Machine-learned estimates follow: all values approximate what the named method would give, and none is a calculation or measurement. Some random noise has been added.

For an extra C atom between lattice sites at the interface between Ni and Si(001) (remark: an idealized interface), the ML-predicted r2SCAN interface segregation energy (referenced to the dopant inside the semiconductor, negative if the best interface site attracts it) is -2.7 eV.
Q: What is the ML-predicted r2SCAN segregation energy (energy change on moving the dopant from inside the semiconductor to its most stable interface site) for a substitutional C atom located at the Si(111)/HfRh boundary (remark: an idealized interface)? A: -0.88 eV.
In the case of an interface between Ni3Ge (Cu3Au type) and Ge(001) containing the N interstitial (remark: an idealized interface), the interfacial segregation energy from ML-predicted r2SCAN is -1.8 eV.
The ML-predicted r2SCAN number for the segregation energy (dopant energy at the best interface site minus that inside the semiconductor) of the Bi_Si substitutional defect at the junction of Pd (fcc) and SiGe(001) (remark: an idealized interface) is about -1.4 eV.
The ML-predicted r2SCAN functional places the interfacial segregation energy (energy at the preferred interface site, taking the semiconductor interior as zero) for Bi occupying one Si site at the Si(001) face beneath a layer of Ni5Ga3 (remark: an idealized interface) at -0.9 eV.
Property: segregation energy (minimum dopant energy over interface sites minus its energy within the semiconductor); system: one Ga atom in place of a host Ge atom at the Ga/Ge(001) interface (remark: an idealized interface); ML-predicted r2SCAN value: -0.1 eV.
Question: For substitutional Zn on the Si site at the interface that Si(001) forms with Tl (hcp) (remark: an idealized interface), what is the best-site segregation energy (interface minus semiconductor interior) in ML-predicted r2SCAN? Answer: about -1.4 eV.
The ML-predicted r2SCAN prediction for the best-site segregation energy of a substitutional Te atom at the SiGe(001) face beneath a layer of Rh2Ge (remark: an idealized interface) is -2.1 eV.
Checked the ML-predicted r2SCAN segregation energy (final minus initial energy as the dopant leaves the semiconductor interior for the best interface site) for an extra Zn atom between lattice sites at the boundary between SiGe(110) and a film of NiSi (MnP type) (remark: an idealized interface) and got -1.9 eV.
Based on ML-predicted r2SCAN, the dopant segregation energy (best interface site relative to the semiconductor interior, negative if the interface is preferred) for the amorphous Al0.6Nd0.4O1.5/Si(001) interface with a single Cl interstitial (remark: an idealized interface; a learned potential made the glass) is estimated at -2.94 eV.
At the ML-predicted r2SCAN level, the best-site segregation energy (interface minus semiconductor interior) for Ni2In3 on Si(001) with the Ta_i defect at the interface (remark: an idealized interface) is -2.0 eV.
For reference, the ML-predicted r2SCAN dopant segregation energy (best interface site relative to the semiconductor interior, negative if the interface is preferred) for an interface between amorphous HfO2 and Si3Ge(001) containing S at an interstitial site (remark: an idealized interface; a learned potential made the glass) is -1.37 eV.
